Calculated results with some random noise added

approximate r2SCAN gives N on O moving with a neighbouring V_O carrying total charge +1 in SiO2 (α-quartz) (remark: r2SCAN's barrier changed by -0.33 eV from the smaller supercell to the larger, so it may not be converged in the cell's size; In r2SCAN a form with the empty site further from the guest, or the host further rearranged, lies up to 1.1 eV below the lowest compact form; The r2SCAN search in 72 sites also met a path whose top is at only about 3.4 eV) a migration enthalpy (in all three dimensions) of 4.03 eV.

approximate HSE06 predicts that Se on Si's site next to interstitial O in diamond cubic Si (space group Fd-3m) has a stabilization energy of the pair in Se_Si(0) + O_i(0) → Se_Si–O_i(0) of 0.29 eV.

approximate HSE06 gives Mg on Si's site next to Ti on Si's site in β-Si3N4 (space group P63/m) a binding energy, neutral complex from neutral partners of 0.04 eV.

approximate HSE06 predicts that one Ga atom in place of a host Al atom immediately neighbouring F at a site normally held by O in θ-Al2O3 has an energy released by the reaction F_O(+1) + Ga_Al(0) → F_O–Ga_Al(+1) of 0.41 eV.

approximate HSE06 gives Cd occupying one Ga site as a nearest neighbour of the Li interstitial in wurtzite GaN (space group P63mc) an association energy for Cd_Ga(0) + Li_i(+1) → Cd_Ga–Li_i(+1) of 0.4 eV.

approximate HSE06 gives Lu replacing a Hf atom beside F replacing an O atom in monoclinic HfO2 a transition level above valence band (+1/0) of 0.59 eV.

approximate HSE06 gives a complex of the S-on-C substitution and the B_Si substitutional defect at nearest-neighbour separation in 4H-SiC (space group P63mc) a transition level below conduction band (+1/0) of -0.09 eV.

approximate HSE06 predicts that Sr on Hf's site next to W on Hf's site in HfZrO4 (space group Pc) (an ordered alloy) has a -2/-3 level below the conduction band minimum of 0.46 eV.

approximate HSE06 predicts that a single Si atom replacing Ga paired with a single P vacancy at nearest-neighbour distance in zinc-blende GaP (space group F-43m) (remark: Si_Ga–v_P can rearrange into a lower defect) has a thermodynamic charge transition level (0/-1) from the valence band of 0.96 eV.

approximate HSE06 gives the Zn_Al substitutional defect paired with a vacancy on the N sublattice at nearest-neighbour distance in wurtzite AlN (remark: at or just beyond a band edge in HSE06) a transition level above valence band (-2/-3) of 6.08 eV.

approximate HSE06 predicts that the nearest-neighbour configuration of Zn at a site normally held by Ga and a single Be atom replacing Ga in β-Ga2O3 has a ε(-1/-2) referenced to the valence band edge of 1.64 eV.

approximate HSE06 gives the -1 state of substitutional Bi on the C sublattice diffusing with a C vacancy in diamond (remark: r2SCAN's barrier changed by -0.99 eV from the smaller supercell to the larger, so it may not be converged in the cell's size) a long-range migration barrier (in all three dimensions) of 10.41 eV.

approximate HSE06 gives one H atom in an interstitial position adjacent to one Zn atom in place of a host Cu atom in cuprite (Cu2O) a transition level above valence band (+2/+1) of 0.12 eV.

approximate HSE06 gives diffusing La interstitials in charge state +3 in TiO2 (rutile) (remark: The r2SCAN search in the smaller supercell gave a path whose top lies 0.3 eV above this path's highest saddle in that same cell; r2SCAN's barrier changed by -0.38 eV from the smaller supercell to the larger, so it may not be converged in the cell's size; In r2SCAN a form with the displaced host atom further from the guest, or the host further rearranged, lies up to 0.7 eV below the lowest compact form) a rate-limiting migration barrier (in all three dimensions) of 1.86 eV.

approximate HSE06 predicts that a C atom occupying an O site paired with N in place of one O atom in monoclinic ZrO2 (space group P21/c) (remark: C_O–N_O(+7) may not be converged; a level of C_O–N_O may be missing) has a ε(+7/+5) referenced to the valence band edge of 0.38 eV.

approximate r2SCAN gives the +3 state of Sb in interstitial configuration in zircon, ZrSiO4 a migration barrier (along [0 0 1]) of 1.49 eV.

approximate HSE06 predicts that the La_Ca-V_Ca complex in fluorite CaF2 (remark: the host may rearrange around La_Ca–v_Ca(+1)) has a transition level above valence band (+1/0) of 0.75 eV.